formula  theory  remark  electron barrier from the first layer into the second [eV]
LaGaO$_{3}$–BaSnO$_{3}$ heterointerface on a (001) LaScO$_{3}$ substrate  an ML model of a dielectric-dependent hybrid+SOC  this method failed a lab check  -2.48